{"formula": "Co3Zn6Y5La3", "sg": "P-4, #81", "case": "(100) slab", "xc": "ML-DFT (r2SCAN)", "direction-averaged surface stress (tensile positive) [N/m]": 0.70}
{"formula": "titanium monoantimonide", "sg": "Fm-3m, #225", "case": "(111) slab", "xc": "ML-r2SCAN+rVV10", "direction-averaged surface stress (tensile positive) [N/m]": 0.17}
{"formula": "RbI2", "sg": "P6/mmm", "case": "(11-21) surface", "xc": "ML-DFT (r2SCAN)", "direction-averaged surface stress (tensile positive) [N/m]": 0.05}
{"formula": "AgCoTe4", "sg": "C2/m", "case": "(001) surface", "xc": "ML-r2SCAN+rVV10", "direction-averaged surface stress (tensile positive) [N/m]": 0.43}
{"formula": "Zr4CoP", "sg": "P4/mcc", "case": "(102) surface", "xc": "ML-DFT (r2SCAN)", "direction-averaged surface stress (tensile positive) [N/m]": 1.49}
{"formula": "ZrC", "sg": "Fm-3m", "case": "(111) surface", "xc": "ML-DFT (r2SCAN)", "direction-averaged surface stress (tensile positive) [N/m]": -1.37}
{"formula": "MgGa2Ni2P6Pt8", "sg": "Amm2, #38", "case": "(122) slab", "xc": "ML-DFT (r2SCAN)", "direction-averaged surface stress (tensile positive) [N/m]": 1.76}
{"formula": "Mn2Hf2P2N", "sg": "C2/m, #12", "case": "(001) slab", "xc": "ML-DFT (r2SCAN)", "direction-averaged surface stress (tensile positive) [N/m]": 0.65}
{"formula": "sodium metaantimonite", "sg": "C2/c, #15", "case": "(11-1) slab", "xc": "ML-DFT (r2SCAN)", "direction-averaged surface stress (tensile positive) [N/m]": 0.25}
{"formula": "GaNi3N", "sg": "Pm-3m, #221", "case": "(100) slab", "xc": "ML-DFT (r2SCAN)", "direction-averaged surface stress (tensile positive) [N/m]": 2.79}
{"formula": "BaNaAsS3", "sg": "P-3, #147", "case": "(0001) slab", "xc": "ML-DFT (r2SCAN)", "direction-averaged surface stress (tensile positive) [N/m]": 0.13}
{"formula": "CrLuBa2GeO3", "sg": "P4/nmm, #129", "case": "(100) slab", "xc": "ML-DFT (r2SCAN)", "direction-averaged surface stress (tensile positive) [N/m]": 0.65}
{"formula": "Al2Mn", "sg": "P6_3/mmc, #194", "case": "(10-12) slab", "xc": "ML-DFT (r2SCAN)", "direction-averaged surface stress (tensile positive) [N/m]": 1.19}
{"formula": "Ti3Ni4Bi4", "sg": "I-42m", "case": "(101) surface", "xc": "ML-DFT (r2SCAN)", "direction-averaged surface stress (tensile positive) [N/m]": 1.30}
{"formula": "TiSiP", "sg": "P4/nmm, #129", "case": "(103) slab", "xc": "ML-DFT (r2SCAN)", "direction-averaged surface stress (tensile positive) [N/m]": 1.06}
{"formula": "BiV5", "sg": "Cmmm, #65", "case": "(130) slab", "xc": "ML-DFT (r2SCAN)", "direction-averaged surface stress (tensile positive) [N/m]": 1.74}
{"formula": "dipotassium ditelluride", "sg": "Pbam, #55", "case": "(110) slab", "xc": "ML-r2SCAN+rVV10", "direction-averaged surface stress (tensile positive) [N/m]": 0.09}
{"formula": "dinickel silicide", "sg": "Amm2, #38", "case": "(011) slab", "xc": "ML-DFT (r2SCAN)", "direction-averaged surface stress (tensile positive) [N/m]": 3.36}
{"formula": "CaFe2Sb2(VO4)6", "sg": "R-3", "case": "(10-10) surface", "xc": "ML-r2SCAN+U", "direction-averaged surface stress (tensile positive) [N/m]": 0.24}
{"formula": "zirconium(IV) fluoride", "sg": "P2_1/c, #14", "case": "(10-1) slab", "xc": "ML-DFT (r2SCAN)", "direction-averaged surface stress (tensile positive) [N/m]": 0.65}
{"formula": "NiMg4O5", "sg": "C2/m, #12", "case": "(31-2) slab", "xc": "ML-r2SCAN+U", "direction-averaged surface stress (tensile positive) [N/m]": 3.50}
{"formula": "beryllium monosulfide", "sg": "Fm-3m, #225", "case": "(111) slab", "xc": "ML-DFT (r2SCAN)", "direction-averaged surface stress (tensile positive) [N/m]": -0.37}
{"formula": "Mn3FeO8", "sg": "P63mc", "case": "(10-10) surface", "xc": "ML-r2SCAN+U", "direction-averaged surface stress (tensile positive) [N/m]": 0.04}
{"formula": "Rb2CdI4", "sg": "P21/m", "case": "(010) surface", "xc": "ML-r2SCAN+rVV10", "direction-averaged surface stress (tensile positive) [N/m]": -0.02}
{"formula": "CuY", "sg": "Pm-3m, #221", "case": "(110) slab", "xc": "ML-DFT (r2SCAN)", "direction-averaged surface stress (tensile positive) [N/m]": 1.37}
{"formula": "As4Sb3Se", "sg": "Cmmm, #65", "case": "(041) slab", "xc": "ML-DFT (r2SCAN)", "direction-averaged surface stress (tensile positive) [N/m]": 0.63}
{"formula": "Pd5Sn3", "sg": "Pbam", "case": "(100) surface", "xc": "ML-DFT (r2SCAN)", "direction-averaged surface stress (tensile positive) [N/m]": 1.31}
{"formula": "Zn2MgLa8", "sg": "C2/m, #12", "case": "(001) slab", "xc": "ML-DFT (r2SCAN)", "direction-averaged surface stress (tensile positive) [N/m]": 0.68}
{"formula": "Pb4GaO8", "sg": "Cm, #8", "case": "(20-3) slab", "xc": "ML-DFT (r2SCAN)", "direction-averaged surface stress (tensile positive) [N/m]": 0.54}
{"formula": "Y4Bi3Se", "sg": "Cmmm", "case": "(021) surface", "xc": "ML-r2SCAN+rVV10", "direction-averaged surface stress (tensile positive) [N/m]": 1.06}
{"formula": "Ag2Li6RaBa3O8", "sg": "Pca2_1, #29", "case": "(110) slab", "xc": "ML-DFT (r2SCAN)", "direction-averaged surface stress (tensile positive) [N/m]": 0.35}
{"formula": "Bi7AlPd16", "sg": "P4/mmm, #123", "case": "(102) slab", "xc": "ML-DFT (r2SCAN)", "direction-averaged surface stress (tensile positive) [N/m]": 1.82}